Calculated results with some random noise added

## zircon, ZrSiO4, aluminum substituting for silicon paired with fluorine substituting for oxygen
approximate HSE06 results
binding energy (positive if they attract) (Al_Si(-1) + F_O(0) → Al_Si–F_O(-1)): 0.84 eV

## rutile SnO2, Zn on the Sn sublattice as a nearest neighbour of Ga occupying one Sn site
approximate HSE06 results
remark: the host may rearrange around Ga_Sn–Zn_Sn(0)
charge-neutral pair binding energy: 1.84 eV

## HfO2 (space group P21/c), -5 state of the Y_Hf-V_Hf pair, monoclinic
approximate HSE06 results
remark: The guest and the vacancy have formal charges of one sign, so they may repel, and be kept together only by the definition
rate-limiting migration barrier (along [0 0 1]): 2.69 eV

## TaN (space group P-6m2), vacancy-mediated Ge_Ta (V_Ta partner), WC-type
approximate r2SCAN results
activation energy for migration (within the (0 0 1) plane): 3.16 eV

## silicon, first-neighbour pair formed by the V_Si defect and one O atom in an interstitial position
approximate HSE06 results
location of ε(0/-1) above the valence band edge: 0.45 eV

## YOF (space group R-3m), W atom at an interstitial site carrying total charge +2, rhombohedral
approximate HSE06 results
remark: In r2SCAN the search met a form with two or more host atoms on other elements' sites, 3.1 eV under the path's top
migration barrier (within the (0 0 1) plane): 3.9 eV

## 4H-SiC, nearest-neighbor pair of a vacancy on the C site and a missing C atom
approximate HSE06 results
complex binding energy with E_F at the valence band's top: -1.3 eV

## Y2O3, interstitial Cl atom in charge state +1, bixbyite
approximate r2SCAN results
activation energy for migration (in all three dimensions): 1.64 eV

## wurtzite ZnO, Ag on Zn's site next to S on O's site
approximate HSE06 results
depth of the +3/0 level below the CBM: 1.53 eV

## Ge, interstitial Ta atoms in charge state +1, diamond-cubic, unpaired electrons: 2
approximate r2SCAN results
migration barrier (in all three dimensions): 1.38 eV

## Ga2O3 (space group C2/m), In_Ga bound to a nearest-neighbour Ga vacancy with charge -3, β-phase
approximate r2SCAN results
remark: The r2SCAN search in the smaller supercell gave a path whose top lies 0.4 eV above this path's highest saddle in that same cell
long-range migration barrier (along [0 1 0]): 1.43 eV

## fluorite CaF2, nearest-neighbour pair of the F_i defect and a single Y atom replacing Ca
approximate HSE06 results
remark: the host may rearrange around Y_Ca–F_i(-2); the host may rearrange around Y_Ca(-1)
pair binding energy (Y_Ca(-1) + F_i(-1) → Y_Ca–F_i(-2)): -0.16 eV